Surrogate-model predictions

At the ML-HSE06 level, a molybdenum-on-gallium substitution paired with a chromium interstitial in beta-gallium sesquioxide shows a complex binding energy (positive = bound) for (Mo_Ga–Cr_i)⁵⁺ formed from Mo_Ga²⁺ + Cr_i³⁺ of -1.67 eV.
According to estimated HSE06, a lithium interstitial paired with an oxygen self-interstitial in low quartz (silicon(IV) oxide) (remark: shallow levels aren't counted) has an ε(0/−) − Ev of 3.18 eV.
According to surrogate HSE06, an antimony-on-aluminum substitution paired with a missing nitrogen atom in 2H-aluminium nitride (remark: shallow levels aren't counted) has an ε(+/0) − Ev of 3.7 eV.
According to ML-estimated HSE06, a bromine-on-nitrogen substitution paired with a vanadium interstitial in beta-trisilicon tetranitride (P63/m, hexagonal) has a complex binding energy (positive = bound) for Fermi level at the valence band maximum of -1.87 eV.
At the surrogate HSE06 level, an indium-on-tin substitution paired with a selenium-on-oxygen substitution in cassiterite (tin(IV) oxide) shows a complex binding energy (positive = bound) for Fermi level in the middle of the gap of 0.41 eV.
According to ML-predicted HSE06, a sulfur-on-oxygen substitution paired with a silicon-on-zirconium substitution in monoclinic zirconium(IV) oxide (P21/c, monoclinic) (remark: shallow levels aren't counted) has an ε(4+/2+) − Ev of 1.81 eV.
At the estimated HSE06 level, As on Si's site next to interstitial Co in 4H-SiC (P63mc) shows a complex binding energy (positive = bound) for (As_Si–Co_i)²⁺ formed from As_Si⁺ + Co_i⁺ of -0.56 eV.
At the ML-estimated HSE06 level, a lutetium-on-hafnium substitution paired with a nitrogen interstitial in monoclinic hafnium(IV) oxide (P21/c, monoclinic) shows a complex binding energy (positive = bound) for (Lu_Hf–N_i)²⁺ formed from Lu_Hf⁻ + N_i³⁺ of 1.11 eV.